Calculated results with some random noise added

Within approximate hybrid DFT (HSE06), Ti on Hf's site next to Y on Hf's site in HfZrO4 [Pc] (an ordered alloy) is found to have an Eb (isolated defects minus complex) for Fermi level in the middle of the gap of 0.04 eV.